Surrogate-model predictions

Task: estimate the estimated DFT-r2SCAN result for silicon interstitial migration in orthorhombic HfO<sub>2</sub> (space group Pca2<sub>1</sub>, No. 29) (polar orthorhombic, q=-2).
Answer: migration barrier 0.99 eV

Task: estimate the estimated DFT-HSE06 result for a sulfur substitutional paired with the sodium interstitial in c-Si.
Answer: binding energy (positive if they attract) (Fermi level at mid-gap) 0.35 eV

Q: What does estimated DFT-HSE06 give for interstitial Cu next to interstitial K in zinc-blende ZnSe (space group F-43m)?
A: The binding energy (positive if they attract) (between neutral defects) is 0.84 eV.

Q: What does estimated DFT-HSE06 give for a barium substitutional on germanium paired with the sodium interstitial in rutile GeO<sub>2</sub> (remark: shallow levels aren't counted)?
A: The transition level above valence band (0/-1) is 1.3 eV.